Machine-learning estimates, not calculations

estimated DFT-HSE06 gives zirconium diffusing interstitially in rhombohedral LaAlO$_3$ (charge state +4) a migration barrier of 2.83 eV.
surrogate DFT-HSE06 gives calcium diffusing interstitially in zinc blende BAs (charge state +2) a migration barrier of 1.85 eV.
ML-DFT-HSE06 predicts that carbon diffusing interstitially in garnet Y$_3$Al$_5$O$_{12}$ (charge state -2) has a migration barrier of 1.38 eV.
ML-estimated DFT-HSE06 gives indium diffusing interstitially in zinc blende ZnSe (charge state +1) a migration barrier of 0.94 eV.
estimated DFT-r2SCAN predicts that vacancy-mediated phosphorus diffusion on the oxygen sublattice in anatase TiO$_2$ (charge state +1) has a migration barrier of 2.03 eV.
ML-estimated DFT-r2SCAN predicts that copper diffusing interstitially in orthorhombic YF$_3$ (charge state +2) has a migration barrier of 1.61 eV.
ML-estimated DFT-r2SCAN gives vacancy-mediated boron diffusion on the yttrium sublattice in rhombohedral YOF (charge state -3) a migration barrier of 2.62 eV.
surrogate DFT-r2SCAN predicts that vacancy-mediated fluorine diffusion on the sulfur sublattice in zinc blende ZnS (charge state +3) has a migration barrier of 1.6 eV.
ML-estimated DFT-HSE06 gives sulfur diffusing interstitially in zinc blende CdTe (charge state -2) a migration barrier of 0.99 eV.
ML-predicted DFT-r2SCAN gives sodium diffusing interstitially in rock salt MgO (charge state +1) a migration barrier of 1.09 eV.
ML-predicted DFT-r2SCAN predicts that vanadium diffusing interstitially in hexagonal La$_2$O$_3$ (charge state +3) has a migration barrier of 1.51 eV.
surrogate DFT-r2SCAN gives tantalum diffusing interstitially in 4H-SiC (charge state +2) a migration barrier of 2.24 eV.
ML-predicted DFT-HSE06 predicts that chromium diffusing interstitially in rutile SnO$_2$ (charge state +2) has a migration barrier of 1 eV.
ML-predicted DFT-r2SCAN gives hafnium diffusing interstitially in zinc blende GaP (charge state +4) a migration barrier of 2.37 eV.
ML-predicted DFT-HSE06 gives antimony diffusing interstitially in tetragonal ZrO$_2$ (charge state +5) a migration barrier of 2.91 eV.
ML-estimated DFT-r2SCAN gives vacancy-mediated carbon diffusion on the tungsten sublattice in bcc W a migration barrier of 1.98 eV.
ML-estimated DFT-r2SCAN gives tantalum diffusing interstitially in zinc blende AlAs (charge state +3) a migration barrier of 1.91 eV.
ML-estimated DFT-HSE06 predicts that vacancy-mediated lutetium diffusion on the aluminum sublattice in corundum Al$_2$O$_3$ (charge state -3) has a migration barrier of 2.52 eV.
estimated DFT-r2SCAN predicts that Br migration by the interstitial mechanism in WS2 [P63/mmc] (bulk 2H, charge +1) has a migration barrier of 0.73 eV.
ML-predicted DFT-r2SCAN predicts that Ru migration by the interstitial mechanism in GaSb [F-43m] (zinc-blende, charge +4) has a migration barrier of 1.34 eV.
estimated DFT-HSE06 predicts that silver diffusing interstitially in diamond-cubic C (charge state 0) has a migration barrier of 0.69 eV.
ML-predicted DFT-r2SCAN gives hydrogen diffusing interstitially in wurtzite ZnO (charge state -1) a migration barrier of 1.13 eV.
surrogate DFT-r2SCAN gives vacancy-mediated niobium diffusion on the silicon sublattice in diamond-cubic Si (charge state +2) a migration barrier of 1.96 eV.
surrogate DFT-r2SCAN predicts that helium diffusing interstitially in bcc Nb has a migration barrier of 0.13 eV.